About these data: all values are estimated by a machine-learned model of the named method and are neither calculated nor measured. Some random noise has been added.

When amorphous Zr₀.₉Y₀.₁O₁.₉₅ on Si (001) with an interstitial Hf atom at the interface (remark: an idealized interface; a learned potential made the glass) is treated with estimated DFT-r2SCAN, the segregation energy (final minus initial energy as the dopant leaves the semiconductor interior for the best interface site) is -1.5 eV.
For reference, the estimated DFT-r2SCAN interface segregation energy (referenced to the dopant inside the semiconductor, negative if the best interface site attracts it) for the Cu interstitial at the Si (110) face beneath a layer of WN (remark: an idealized interface) is -0.6 eV.
Property: segregation energy (best interface site versus semiconductor bulk, negative values favour pile-up); system: interstitial Ta located at the Si (111)/TiCu₂Al boundary (remark: an idealized interface); estimated DFT-r2SCAN value: about -3.22 eV.
For substitutional As where AgZn meets Si (111) (remark: an idealized interface), the estimated DFT-r2SCAN segregation energy (negative when the best interface site is more stable than a site inside the semiconductor) is -1.2 eV.
The bulk-to-interface segregation energy obtained with estimated DFT-r2SCAN for substitutional Se placed at the CoSi-on-Si (110) interface (remark: an idealized interface) is -1.5 eV.
Q: What is the estimated DFT-r2SCAN bulk-to-interface segregation energy for a single Hf interstitial at the buried interface of Ti₅Ge₃ (Mn5Si3 type)-covered SiGe (110) (remark: an idealized interface)? A: about -1.8 eV.
Using estimated DFT-r2SCAN, we find that the minimum segregation energy (interface minus semiconductor interior, at the most favourable site) for interstitial S at the junction of amorphous Ba₀.₈La₀.₂O₁.₁ and Si (001) (remark: an idealized interface; a learned potential made the glass) is -1.9 eV.
In the case of a single Hf interstitial at the interface of Be on SiGe (001) (remark: an idealized interface), the interface segregation energy from estimated DFT-r2SCAN is -2.59 eV.
The interface segregation energy that estimated DFT-r2SCAN assigns to an interstitial Cl atom at the interface of amorphous TiZrO₄ on Ge (001) (remark: an idealized interface; a learned potential made the glass) is -2.4 eV.
Checked the estimated DFT-r2SCAN interface segregation energy for the Sn/Si (111) heterointerface hosting P on the Si sublattice (remark: an idealized interface) and got about -0.81 eV.
Estimated DFT-r2SCAN predicts the bulk-to-interface transfer energy (dopant energy at the best interface site minus that in the semiconductor) for an extra Sc atom between lattice sites at the interface of amorphous Al₂Ti₂O₇ on Si (001) (remark: an idealized interface; a learned potential made the glass) to be -3.2 eV.
